film of InN (10-10) on GaAs (100), coincidence cell 2 | ML-r2SCAN+rVV10 with HSE06 band edges | valence band lineup (film measured from the substrate) -1.0 eV
I4/mmm Nd2O2Te(101) on F-43m BeTe(110) | ML-r2SCAN+rVV10 with HSE06 band edges (remark: 4f levels left out) | valence band lineup (film measured from the substrate) 1.7 eV
film of hexagonal MoS2 (0001) on ferroelectric orthorhombic ZrO2 (100) | ML-r2SCAN+rVV10 with HSE06 band edges | valence band lineup (film measured from the substrate) 2.6 eV
P-3m1 HfS2(0001) on Pm-3m BaSnO3(110) | ML-r2SCAN+rVV10 with HSE06 band edges | valence band lineup (film measured from the substrate) 1.0 eV
film of CaI2 (0001) on NdNbO4 (110) | ML-r2SCAN+rVV10 with HSE06 band edges (remark: 4f levels left out) | valence band lineup (film measured from the substrate) -0.8 eV
film of WS2 (0001) on SrIn2P2 (0001) | ML-r2SCAN+rVV10 with HSE06 band edges | valence band lineup (film measured from the substrate) -0.6 eV
film of CdAs2O6 (10-10) on hexagonal GaN (10-10) | ML-r2SCAN+rVV10 with HSE06 band edges | valence band lineup (film measured from the substrate) -2.2 eV
film of Ba2ZrS4 (001) on Bi2TeO6 (110) | ML-r2SCAN+rVV10 with HSE06 band edges | valence band lineup (film measured from the substrate) 1.2 eV
film of AlSb (111)B on AlF3 (10-11) | ML-r2SCAN+rVV10 with HSE06 band edges | valence band lineup (film measured from the substrate) 7.0 eV
film of MgWO4 (110) on RbHoSe2 (10-14) | ML-r2SCAN+rVV10 with HSE06 band edges (remark: 4f levels left out) | valence band lineup (film measured from the substrate) -3.5 eV
film of cubic C (100) on InF3 (11-20) | ML-r2SCAN+rVV10 with HSE06 band edges | valence band lineup (film measured from the substrate) 4.0 eV
film of NaBr (100) on rhombohedral Al2O3 (01-12) | ML-r2SCAN+rVV10 with HSE06 band edges | valence band lineup (film measured from the substrate) 0.7 eV
film of 6H SiC (0001)B on NaCl (100) | ML-r2SCAN+rVV10 with HSE06 band edges | valence band lineup (film measured from the substrate) 3.1 eV
film of WSe2 (0001) on SiC (110) (F-43m) | ML-r2SCAN+rVV10 with HSE06 band edges | valence band lineup (film measured from the substrate) 1.3 eV
Pm-3m KZnF3(110) on R-3m SrZrN2(10-14) | ML-r2SCAN+rVV10 with HSE06 band edges | valence band lineup (film measured from the substrate) -4.8 eV
P-421m BaSe3(100) on Fm-3m TbN(100) | ML-r2SCAN+rVV10 with HSE06 band edges (remark: 4f levels left out) | valence band lineup (film measured from the substrate) -1.0 eV
film of SnS2 (0001) on Ge (111), coincidence cell 2 | ML-r2SCAN+rVV10 with HSE06 band edges | valence band lineup (film measured from the substrate) -1.6 eV
film of ZnGa2Se4 (100) on AlInAs2 (100) [zincblende (110)] | ML-r2SCAN+rVV10 with HSE06 band edges | valence band lineup (film measured from the substrate) -0.9 eV
film of BaWO4 (101) on SrSe (100) | ML-r2SCAN+rVV10 with HSE06 band edges | valence band lineup (film measured from the substrate) -3.1 eV
film of AlGaAs2 (100) [zincblende (110)] on InBr (010) | ML-r2SCAN+rVV10 with HSE06 band edges | valence band lineup (film measured from the substrate) 0.0 eV
P-4m2 AlInP2(100) [zincblende (110)] on Cmcm Ta3N5(001) | ML-r2SCAN+rVV10 with HSE06 band edges | valence band lineup (film measured from the substrate) 1.0 eV
film of SrTiN2 (001) on Bi2TeO6 (010) | ML-r2SCAN+rVV10 with HSE06 band edges | valence band lineup (film measured from the substrate) 1.6 eV
film of BaSrTi2O6 (100) [perovskite (110)] on SiS2 (010) | ML-r2SCAN+rVV10 with HSE06 band edges | valence band lineup (film measured from the substrate) 0.1 eV
R-3m Ca2PI(0001) on F-43m GaAs(111)A, fit 3 | ML-r2SCAN+rVV10 with HSE06 band edges | valence band lineup (film measured from the substrate) -0.4 eV